Learned estimates of DFT results for possibly hypothetical materials (not simulated directly).

Q: What does ML-r2SCAN+rVV10 give for the NiGe (001)/V2B3 (010) interface?
A: The Φ(NiGe) − Φ(V2B3) is 0.50 eV.

Q: What does ML-r2SCAN meta-GGA give for CuHf35N36 [P4/mmm]?
A: The volume is 11.6 Å^3/atom.

Q: What does ML-r2SCAN+U shifted to the HSE06 gap give for Li3InCr2O6 [C2/m]?
A: The predicted onset energy in excess of the band gap Eg is 0.137 eV.

Q: What does ML-r2SCAN+rVV10 give for HgZnSeS [Cc]?
A: The predicted smallest direct band-gap energy Eg,dir is 0.66 eV.

Q: What does ML-r2SCAN+rVV10 shifted to the HSE06 gap give for C4H8I2O5 [Pnma]?
A: The direct-transition absorption onset at α = 10 × 10⁴ cm⁻¹ is 4.77 eV.

Q: What does ML-r2SCAN meta-GGA give for LiCr5S8 [F-43m]?
A: The logarithmic volume derivative of the magnetic moment is 0.41.

Task: estimate the ML-r2SCAN meta-GGA result for SrCoGe2 [Cmcm].
Answer: vibrational free energy at 298 K -30 meV/atom

Q: What does ML-r2SCAN meta-GGA give for Re2BeSi3 [Amm2]?
A: The real permittivity ε′ at 633 nm is 18.2.